At the ML-DFT-r2SCAN level, amorphous Si62Zr25Al13 oxynitride with 26% N (remark: a learned potential made the glass) shows a static dielectric constant of 9.2.

At the ML-DFT-r2SCAN level, SnSi2P4 (I-42m) shows a r2SCAN-calculated ε_inf of 12.0.

According to ML-DFT-r2SCAN, the H-terminated diamond(111)–La3Sn7 interface has an interfacial energy per unit area (γ_int) of -0.43 J m⁻².

According to ML-DFT-r2SCAN, a single selenium impurity atom in Cu (copper) (P6/mmm) has a dissolution energy from the elemental solute of 0.57 eV.

According to ML-DD-r2SCANH with spin-orbit coupling, C14H26N2O10 (Pm-3n) has a predicted energy gap of 9.30 eV.

At the ML-r2SCAN+rVV10 level, C12H13F3N2O5 (P1) shows a conduction-band effective mass of 8.7 m₀.

At the ML-DFT-r2SCAN level, intermetallic Ca2Co2Ga3 (C2/m) shows an E_form of -0.29 eV/atom.

According to ML-r2SCAN+D3, amorphous As0.61S0.39 (remark: a learned potential made the glass) has a formation energy of 0.02 eV/atom.